# Neural-network predictions (not first-principles results)

non-crystalline Al2O3–ZrO2–SiO2 (38.9 mol% Al2O3, 47.2 mol% ZrO2, 13.9 mol% SiO2) by ML-r2SCAN+rVV10 (remark: a learned potential made the glass) → density 3.99 g/cm³